| Compound | Symmetry | Case | Functional | Remark | Result |
|---|---|---|---|---|---|
| AlCaCu4 | #65 | (131) surface plane | ML-r2SCAN | - | work function φ 3.79 eV |
| AgAl2B8Br3Ca4O18 | #102 | - | ML-r2SCAN | - | effective mass (holes) 3.4 m_0 |
| Mn3Zr | #71 | - | ML-r2SCAN | - | bulk modulus 79 GPa |
| amorphous La47Sb22Te22Se9 | - | - | ML-r2SCAN+rVV10 | a learned potential made the glass | ΔE_f -1.34 eV/atom |
| Mg2N6NbY3 | #12 | (11-3) surface plane | ML-r2SCAN | - | specific surface energy 1.06 J m⁻² |
| amorphous Zn60N40 at 2.637 g/cm³ | - | - | ML-r2SCAN | a learned potential made the glass | dielectric constant κ (static) 16.5 |
| Be3O8V2 | #5 | - | ML-r2SCAN | - | static dielectric constant 8.2 |
| a-Mo44Ga40Cu5N11 | - | - | ML-r2SCAN | a learned potential made the glass | ρ 8.34 g/cm^3 |
| Ba2Ca3La2Ni3P6 | P-6m2 | - | ML-r2SCAN | - | estimated energy gap 0.00 eV |
| KTaO3/LaScO3 on SrTiO3(001) | - | - | an ML model of a dielectric-dependent hybrid + SOC | this method failed a lab check | conduction band step from the first layer to the second layer 2.69 eV |
| a-Ni66Zr24N10 | - | - | ML-r2SCAN | a learned potential made the glass; the modulus is about 15% above a fully relaxed glass's | E-modulus 121 GPa |
| S in Cu at 500 K | - | - | ML-r2SCAN | - | grain boundary segregation free energy -1.00 eV |
| interface of In0.6875Ga0.3125As0.25P0.75 with aluminum arsenide (substrate: InP(001)) | - | - | ML-HSE06 + SOC | this method failed a lab check | conduction band step from the first layer to the second layer 0.37 eV |
| P4/nmm LaCuOS(001) on P21/c BaO2H2(10-1) | - | - | ML-r2SCAN+rVV10 with HSE06 band edges | - | valence band step from the substrate to the film 2.82 eV |
| CuGa | #191 | - | ML-r2SCAN | - | bulk modulus 110 GPa |
| IrAgB | R-3m | (10-14) surface | ML-r2SCAN | - | work function φ 4.94 eV |
| Ba0.5Ca0.5HfO3/KTa0.25Nb0.75O3 on SrSnO3(001) | - | - | an ML model of a dielectric-dependent hybrid + SOC | this method failed a lab check | valence band step from the second layer to the first layer -0.47 eV |
| amorphous 42.5Al2O3·42.5GeO2·15Ta2O5 | - | - | an ML model of a learned potential | - | ρ 4.19 g/cm^3 |
| copper(I) chloride (110) [F-43m] deposited on BaCu2O2(001) [I41/amd] | - | - | ML-r2SCAN+rVV10 with HSE06 band edges | - | valence band step from the substrate to the film -0.17 eV |
| a-SiO2/(Ga,Na)O_x/a-HfO2 (Ga:Na = 75:25 in the interlayer) | - | - | ML-r2SCAN | a learned potential made the glass; this method failed a lab check; the HfO2 is largely crystalline | shift in threshold voltage -0.476 V |
| AlHf6Sn2 | #189 | - | ML-r2SCAN | - | estimated energy gap 0.00 eV |
| Pm-3m Sr3BiN(110) on Pnnm FeP2(010) | - | - | ML-r2SCAN+rVV10 with HSE06 band edges | - | valence band step from the substrate to the film 1.27 eV |
| Mo alloyed with Zr (T = 800 K) | - | - | ML-r2SCAN | - | grain boundary segregation free energy -0.59 eV |
| Co2Ni3Th | #65 | (131) surface plane | ML-r2SCAN | - | specific surface energy 2.05 J m⁻² |